Estimates from a network trained on simulations for possibly hypothetical materials (not simulated directly)

When LaTi/a-HfO2 is calculated with ML-r2SCAN (remark: a learned potential made the glass), the unrelaxed work of adhesion is 3.2 J/m².
When largely disordered W3Be/a-ZrO2 is calculated with ML-r2SCAN (remark: a learned potential made the glass), the unrelaxed work of adhesion is 3.3 J/m².
When crystalline IrW/a-Al2O3, interfacial oxygen 2 nm⁻² is calculated with ML-r2SCAN (remark: a learned potential made the glass), the unrelaxed work of adhesion is 2.2 J/m².
When Mg3Hf on amorphous HfSiO4 is calculated with ML-r2SCAN (remark: a learned potential made the glass), the unrelaxed work of adhesion is 1.4 J/m².